Machine-learning estimates, not calculations

surrogate HSE06 hybrid DFT gives diffusion of interstitial Mn in 4H-SiC in P6<sub>3</sub>mc, No. 186 (+2 charge state) a migration barrier of 2.93 eV.
estimated HSE06 hybrid DFT gives Y<sub>Hf</sub>-I<sub>O</sub> in ferroelectric orthorhombic HfO<sub>2</sub> a pairing energy (Fermi level in the middle of the gap, energy released on pairing) of 0.41 eV.